These calculated values have been blurred a little, so none is exact

Task: estimate the approximate HSE result for a complex of a Ta dopant on a Zr site and a Ge dopant on a Zr site (Ta_Zr–Ge_Zr) in baddeleyite (ZrO2).
Answer: binding energy (positive if they attract) (Ge_Zr(-2) + Ta_Zr(+1) → Ge_Zr–Ta_Zr(-1)) 0.08 eV

Q: What does approximate HSE give for a complex of a missing O atom and an Al dopant on a Hf site (V_O–Al_Hf) in polar orthorhombic HfO2 in No. 29?
A: The binding energy (positive if they attract) (Al_Hf(-1) + v_O(+2) → Al_Hf–v_O(+1)) is 1.73 eV.

Q: What does approximate HSE give for B on Si's site next to vanadium (V, which isn't a vacancy) on Si's site in 4H-SiC in P63mc?
A: The binding energy (positive if they attract) (B_Si(-1) + vanadium_Si(0) → B_Si–vanadium_Si(-1)) is 0.33 eV.